Among its properties, ZrCd$_{2}$ has an ML-estimated Debye characteristic temperature of 236 K.
Similarly, the ML-estimated total thermal conductivity of KTlSe$_{2}$ is 0.62 W/(m K).
Does anyone have the ML-estimated indentation hardness of La$_{2}$Co$_{16.17}$Ti$_{0.83}$ (R$\bar{3}$m) handy?
It's 3.6 GPa.
MgGeAs2 displays an ML-estimated thermal conductivity k of 9 W/(m K).
> what's the room-temperature ML-estimated lattice constant c of P$\bar{6}$2m Sc$_{6}$AsRh$_{2}$?
3.00 Å
Product: Sn$_{4}$W$_{2}$O
ML-estimated compression modulus: 84 GPa
As discussed, the ML-estimated phonon thermal conductivity of B$_{4}$P$_{6}$Pt$_{3}$W is 15.8 W m⁻¹ K⁻¹.
// GeO: ML-estimated formation enthalpy per atom is -1.33 eV/atom
Bear in mind that K$_{2}$Al$_{3}$AgSe$_{6}$ (C2/c) has an ML-estimated band gap of 2.85 electron volts.
ML-estimated θ_D (CoGa2Te4): 230 K
# ML-estimated a lattice parameter of Pt$_{0.65}$Nb$_{0.35}$B$_{2}$ (P6/mmm): 2.334 Å
Worth remembering: Sc$_{4}$Te$_{4}$P has an ML-estimated Debye temperature of 245 kelvins.